compound; symmetry; system; theory; remark; result
gadolinium zirconium oxide Gd2ZrO5; Pnma, No. 62; -; ML-r²SCAN; -; average electron effective mass 1.13 m₀
sodium yttrium titanium oxide NaYTiO4; R-3, No. 148; -; ML-r²SCAN; -; high-frequency relative permittivity 3.34
potassium beryllium oxide K4Be3O5; C2/c, No. 15; -; ML-r²SCAN; -; hole effective mass mp* 11.2 m₀
olivine-type Mg2SiO4(100)/Cd(0001) interface; -; -; ML-r2SCAN+rVV10; this method failed a lab check; ideal work of separation 0.69 J m⁻²
protactinium tantalum oxide Pa4Ta6O25; Fmmm, No. 69; O interstitial (O_i); ML-r2SCAN with HSE06 band edges; further charges may be stable; charge-state transition level (0/+) referenced to the VBM 1.14 eV
In0.3125Al0.6875As0.5P0.5/Hg0.25Zn0.5Cd0.25S heterostructure (substrate: Zn0.125Cd0.875Se(001)); -; -; ML-HSE06+SOC; this method failed a lab check; CBO (second layer − the first layer) -0.64 eV
strontium magnesium tetrafluoride (SrMgF4); C2/c, No. 15; -; ML-PBE0; -; high-frequency relative permittivity 2.00
Ti-V-Co-Ni compound Ti5V6Co4Ni10; P4/m, No. 83; -; ML-r²SCAN; -; estimated electronic band gap 0.00 eV
amorphous 79SnO2–14BaO–7ZrO2 (mol%); -; -; ML-r2SCAN with HSE06's shift; "a learned potential made the glass; this method failed a lab check"; estimated Tauc optical gap 2.80 eV
amorphous 65.3Bi2O3–34.7TiO2 (mol%); -; -; ML-r2SCAN+rVV10; a learned potential made the glass; dens. 7.82 g/cc
hafnium tungstate (HfW2O8); P213, No. 198; vanadium on the Hf site; ML-r2SCAN with HSE06 band edges; further charges may be stable; acceptor ionization energy (−/0) 3.18 eV
Li4InSbO6; C2; -; ML-r²SCAN; -; bulk modulus B0 96 GPa
TiGa5O9F; C2/m, No. 12; -; ML-r²SCAN; -; heat of formation -2.38 eV/atom
a-Si25In21Te54; -; -; ML-r2SCAN with HSE06's shift; "a learned potential made the glass; this method failed a lab check"; estimated Tauc optical gap 0.92 eV
bismuth vanadium molybdenum oxide Bi8V7MoO32; C2, No. 5; -; ML-HSE06; -; estimated electronic band gap 1.93 eV
β-(AlxGa1−x)2O3 (x = 0.75)/β-Al1.25In0.25Ga0.5O3 heterostructure (substrate: β-AlIn0.5Ga0.5O3(001)); -; -; an ML model of a dielectric-dependent hybrid+SOC; this method failed a lab check; VBO (first layer − the second layer) -0.05 eV
C6H5NaBrS; P212121; -; ML-r2SCAN+rVV10; -; average electron effective mass 4.1 m₀
strontium monosulfide (SrS); Fm-3m, No. 225; Cl on the S site (ClS); ML-DD-RSH-CAM; further charges may be stable; charge-state transition level (0/+) referenced to the VBM 4.11 eV
SnZn29Zr3Hf9Ba2; I4/mmm, No. 139; -; ML-r²SCAN; -; bulk modulus B0 91 GPa
barium indium bismuth fluoride Ba2InBi2F; P-4, No. 81; -; ML-r2SCAN+rVV10; -; estimated electronic band gap 0.48 eV
amorphous La71Hf18Zr11 oxide; -; -; ML-r2SCAN+rVV10; a learned potential made the glass; dens. 6.70 g/cc
ML GaSe in contact with Nb(110); -; -; ML-r2SCAN+rVV10; -; unrelaxed separation energy per unit area 3.68 J m⁻²
amorphous 95.3SiO2–4.7Sc2O3 (mol%); -; -; ML-r2SCAN+rVV10; a learned potential made the glass; E_form -3.02 eV/atom
NiBaTeO6; P312, No. 149; -; ML-r²SCAN; -; average electron effective mass 3.3 m₀
francium lead nickel chloride Fr2PbNiCl6; Fm-3m, No. 225; -; ML-HSE06; -; estimated electronic band gap 3.48 eV
V3Sn3As3WO24; R3; -; ML-r²SCAN; without LO-TO splitting; highest optical phonon frequency at Γ 1029 cm⁻¹
Hf-V-Rh compound HfVRh6; P4/mmm, No. 123; (001) surface plane; ML-r²SCAN; -; E_surf 2.58 J m⁻²
cesium strontium hafnium oxide Cs2SrHfO4; R-3, No. 148; -; ML-r²SCAN; -; average electron effective mass 0.48 m₀
amorphous 77.3ZrO2–22.7Nb2O5 (mol%); -; -; ML-r2SCAN+rVV10; a learned potential made the glass; modulus of elasticity in tension 115 GPa
P42/mnm CrO2(100)/R-3m LaCuO2(11-20) Schottky contact; -; -; ML-r2SCAN+rVV10 with HSE06 band edges; this method failed a lab check; barrier height ΦBn 3.04 eV
La-Cu-Rh compound LaCuRh; Imma, No. 74; -; ML-r²SCAN; -; plasma energy ħω_p 3.59 eV
CrTiMoO6; P42nm; (100) surface, from the bulk band edges; ML-r2SCAN+U; -; valence band maximum below the vacuum level 6.87 eV